A machine-learned model estimated all of the following values to approximate the stated functional; they are not calculations or measurements. Some random noise has been added.

As for the complex formed when a single Fe interstitial joins a complex of one vacancy and two Se on adjoining lattice sites in Ge (Fd-3m) (remark: all defects neutral), the interstitial-to-cluster binding energy with surrogate HSE06 comes out at 2.82 eV.
The predicted binding energy (neutral pair relative to its separate neutral parts, positive if bound) for a single Al atom replacing Zr and substitutional Sc on the Zr site in adjacent positions in the ZrO2 lattice, using surrogate HSE06, is 0.37 eV.
In the case of Au(111) on baryte-type BaSO4(100) with 1/4 ML of C trapped beneath the film (remark: this method failed a lab check: a work of adhesion's change between two substrates), the work of separation after relaxation from surrogate r2SCAN+rVV10 is 0.3 J/m2.
In the case of a single Bi atom replacing Si and O occupying one Si site in adjacent positions in the SiGe lattice (remark: all defects neutral), the pairwise binding energy from surrogate HSE06 is 0.6 eV.
Estimated relaxed separation work for a layer of Pb(111) on a substrate of molybdenum disilicide-type MoSi2(001) with F at 13.7 atoms per nm² sandwiched between them (remark: this method has passed no lab check, and failed one on pairs that react) (surrogate r2SCAN+rVV10): 0.7 J/m2.
Note on an interface between Ca5Si3 and Ge(111) containing the Zn interstitial (remark: an idealized interface): segregation energy (minimum dopant energy over interface sites minus its energy within the semiconductor) with surrogate r2SCAN is about -2.1 eV.
